ML-r²SCAN predicts that tetragonal Cr8OS4 [#115] has a phonon-limited resistivity at 300 K of 141 μΩ cm. ML-r2SCAN+rVV10 predicts that a-CaSiOxNy (Ca:Si = 63:37, O:N = 82:18) (remark: a learned potential made the glass) has a Young's modulus of 85 GPa. ML-r2SCAN+rVV10 predicts that the (011) facet of monoclinic HIRb2S [#11] has an ionization energy of 5.04 eV. ML-r2SCAN+rVV10 gives cubic NbRuSb(110)/Td-WTe2(001) (remark: this method failed a lab check) a work of separation of 0.99 J/m². ML-r²SCAN gives a V_Se^{0} center in monoclinic Cu2Se7Th3 [#14] (selenium-rich environment) a formation energy of 3.07 eV. ML-r2SCAN+rVV10 gives cubic CoSi2(111)/ferroelectric orthorhombic HfO2(100) (remark: this method failed a lab check) a work of separation of 1.53 J/m². an ML model of a learned potential predicts that amorphous As38S18Se32Te12 has a density of 4.14 g/cm³. ML-r²SCAN gives HfSi2 deposited on ZnTe(001) an interface energy of 0.40 J/m². ML-r²SCAN gives tetragonal Bi4Hf2Ni4Ti [#121] an estimated band gap of 0.55 eV. ML-r²SCAN predicts that monoclinic NScV2 [#12] has a bulk modulus of 146 GPa. ML-r²SCAN gives La4Cu3Zn [Pmm2] a formation energy of -0.17 eV per atom. ML-HSE06 + SOC gives the Ga0.9375Al0.0625As–GaAs heterointerface on InAs(001) (remark: this method failed a lab check) an electron barrier from the first layer into the second of -0.01 eV. ML-r²SCAN predicts that rhombohedral N8O8YZr12 [#166] has a shear modulus of 75 GPa. ML-RPBE predicts that the (112) facet of tetragonal GaRh3Zn2 [#123] has an adsorption energy of H by RPBE of -0.42 eV. ML-r2SCAN+rVV10 predicts that a-Ge0.07As0.49Se0.36S0.08 (remark: a learned potential made the glass) has a density of 4.30 g/cm³. ML-r2SCAN with HSE06 band edges predicts that Ti2Pd3 on BeTe(001) (remark: this method failed a lab check) has an electron barrier of 1.83 eV. ML-r²SCAN gives monoclinic Hf4N2Rh [#10] an estimated band gap of 0.00 eV. ML-r2SCAN+rVV10 with HSE06 band edges gives a V_O center in tetragonal Bi3O2S3 [#139] (growth conditions giving the lowest defect formation energy) (remark: further charges may be stable) a formation energy with Fermi level in mid gap of 0.76 eV. ML-r2SCAN+rVV10 with HSE06 band edges predicts that Ir(111) in contact with K2NiF4-type Sr2TiO4(001) has an electron barrier of 1.28 eV. ML-r2SCAN+U+rVV10 predicts that Cu2Gd2O5 [Pna21] has a formation energy of -2.47 eV per atom. ML-r2SCAN with HSE06 band edges predicts that Si on V's site in Mg2VN3 [Cmc21] (remark: further charges may be stable) has a transition level above valence band (0/-1) of 0.81 eV. ML-r²SCAN predicts that tetragonal Cs4F5V [#87] has a shear modulus of 11.3 GPa. ML-r2SCAN+rVV10 gives a-B0.77Al0.13Ba0.1O1.45 (remark: a learned potential made the glass) a formation energy of -2.73 eV/atom. ML-HSE06 gives Y2HfGeN2 [P63/mmc] an estimated band gap of 0.00 eV. ML-r²SCAN gives SiO2/HfO2 (amorphous, oxide dipole layer with Dy/Po = 50/50, Dy + Po dose: 10.9×10¹⁴ atoms/cm²) (remark: a learned potential made the glass; this method failed a lab check; the HfO2 is largely crystalline) a threshold shift of -0.721 V. ML-r²SCAN predicts that Cs3Mg3VBr3O13 [R3m] has a static dielectric constant of 7.2. ML-r2SCAN+rVV10 predicts that a CoSi2(111) contact to InSe monolayer has a unrelaxed work of separation of 0.32 J/m². ML-r²SCAN gives tetragonal MgNi5Sb [#123] a shear modulus of 56 GPa. ML-r²SCAN predicts that rhombohedral C2Hf5 [#166] has a bulk modulus of 141 GPa. ML-r²SCAN gives orthorhombic FeP2 [#58] a formation energy of -0.44 eV per atom. ML-r²SCAN gives the (111) facet of cubic CrHf [#221] a surface energy of 1.96 J/m². ML-r²SCAN predicts that (Tb,Tc)O_x-inserted amorphous SiO2/HfO2 (inserted cations: 75% Tb, 25% Tc) (remark: a learned potential made the glass; this method failed a lab check; the HfO2 is largely crystalline) has a threshold shift of -0.350 V.